These calculated values have been blurred a little, so none is exact.

The entry for the indium dopant replacing silicon at site 4 of atomic plane 4 (coordinated by 4 Si) at the interface between silicon and amorphous Ni₀.₅₀Si₀.₅₀, sample 3 records the approximate r²SCAN (VASP, relaxed, spin orbit: False) shift of the electron barrier as about 0.50 eV.
Next is Sb for Si in plane 4 (site 2, with 2 Ge and 2 Si as neighbours) at a contact of amorphous Ti0.50(Si,Ge)0.50 on Si0.5Ge0.5, sample 13, where approximate r²SCAN (VASP, relaxed) puts the shift of the electron barrier at about -0.46 eV.
Approximate r²SCAN (VASP, relaxed) shift of the electron barrier for substitutional In on Ge site 3 of plane 2, with 1 Ge and 3 Si nearest neighbors, in sample 3 of an amorphous Ti₀.₃₃(Si,Ge)0.67 contact to Si₀.₅Ge₀.₅: 0.3 eV.
With exchange and correlation described by approximate HSE06 (VASP, unrelaxed), the shift of the electron barrier for substitutional S on Ge site 3 (4 Ti and 3 Si neighbors) in the amorphous Ti₀.₅₀(Si,Ge)0.50 contact film on Si₀.₅Ge₀.₅ (wide sample 3) is about -0.03 eV.
With exchange and correlation described by approximate HSE06 with spin–orbit coupling, the shift of the electron barrier for B for Si in plane 1 (site 1, with 1 Ti and 4 Si as neighbours) at a contact of amorphous Ti0.50Si0.50 on Si, sample 10 is about 0.2 eV.
The short answer is that the approximate HSE06 with spin–orbit coupling shift of the electron barrier for P for Si in the film (site 1, with 2 Ti and 2 Si as neighbours) at a contact of amorphous Ti0.50Si0.50 on Si, wide sample 9 is -0.15 eV.
The shift of the electron barrier obtained with approximate HSE06 with spin–orbit coupling for substitutional Se on Si site 4 (4 Si neighbours) in plane 5 of the a-Ti₀.₅₀(Si,Ge)0.50/Si₀.₅Ge₀.₅ interface (wide sample 5) is -0.74 eV.
At the approximate r²SCAN (VASP, relaxed) level, the shift of the electron barrier for Se for Si in the film (site 5, with 6 Ti and 2 Si as neighbours) at a contact of amorphous Ti0.50Si0.50 on Si, wide sample 4 is about -0.05 eV.
Next is substitutional S on Si site 3 (3 Ti and 3 Si neighbors) in layer 2 of the a-Ti₀.₅₀Si₀.₅₀/Si interface (sample 11), where approximate r²SCAN (Ansatz, on VASP's structure) puts the shift of the electron barrier at about 0.06 eV.
The shift of the electron barrier that approximate r²SCAN (VASP, unrelaxed) assigns to S for Si in plane 1 (site 7, with 4 Ti and 3 Si as neighbours) at a contact of amorphous Ti0.50Si0.50 on Si, wide sample 1 is -0.1 eV.
